These calculated values have been blurred a little, so none is exact

formula	case	method	E_B (neutral) [eV]
wurtzite AlN	C on N's site next to O on N's site	approximate HSE06	4